ML-r2SCAN+rVV10 gives monolayer WS2 on RuAl(110) an unrelaxed work of separation W$_{sep}$ of 1.4 J/m². ML-r2SCAN with HSE06 band edges predicts that the $\mathrm{Sn_{S}}$ defect in Y$_3$ONS$_2$ [C2/m] (optimal growth conditions for forming the defect) (remark: further charges may be stable) has a formation energy with the Fermi level at midgap of 2.5 eV. ML-r2SCAN meta-GGA gives Zr2SnZn3 [P4/mmm] a plasma frequency ω$_p$ of 3.7 eV. ML-r2SCAN+rVV10 predicts that Ba2GeSe2S2 [P21/m] has an estimated VBM–CBM gap of 2.2 eV. ML-r2SCAN with HSE06 band edges gives the $\mathrm{Ga_{Zn}}$ defect in zinc gallium selenide [Pmm2] (optimal growth conditions for forming the defect) (remark: further charges may be stable) a formation energy with the Fermi level at midgap of -0.1 eV. ML-r2SCAN meta-GGA gives a (110)-oriented surface of V$_2$BiLaO$_8$ [Cm] (from the bulk band edges) a VBM depth below vacuum of 7.1 eV. ML-r2SCAN meta-GGA predicts that Dy5Ge2BO13 [Pm] (remark: 4f levels left out) has an estimated VBM–CBM gap of 4.6 eV. ML-r2SCAN+rVV10 with HSE06 band edges predicts that Fm-3m RbF(100) on Fm-3m MgS(100) has a valence-band edge of the film above that of the substrate of -4.4 eV. ML-r2SCAN+U+rVV10 gives SrRbBr$_3$ [P6$_3$/mmc] (temperature: 300 K) a lattice thermal conductivity without isotope scattering of 0.4 W m-1 K-1. ML-r2SCAN+rVV10 gives a film of AlPO$_4$(0001) (P3$_1$21) on AuSn(0001) (P6$_3$/mmc) (remark: this method failed a lab check) a work of separation W$_{sep}$ of 1.2 J/m². ML-r2SCAN+rVV10 with HSE06 band edges predicts that Fm-3m LiI(100) on Pm-3m SrTiO3(110) has a valence-band edge of the film above that of the substrate of 1.4 eV. ML-r2SCAN meta-GGA gives Ta3Au on Si(110), with segregated Sb an interfacial energy γ of 0.7 J/m². ML-r2SCAN meta-GGA gives palladium dissolved at low concentration in rhenium [P6$_3$/mmc] an enthalpy of dissolution of the solute from its elemental form of 0.3 eV. ML-HSE06 hybrid DFT gives Sr3Ga4O9 [R32] an estimated VBM–CBM gap of 4.5 eV. ML-HSE06 hybrid DFT gives AlCuZr$_3$ [Cmcm] an estimated VBM–CBM gap of 0.0 eV. ML-r2SCAN meta-GGA predicts that the O-terminated diamond(111)–CoIn$_2$ interface has an interfacial energy γ of -2.6 J/m².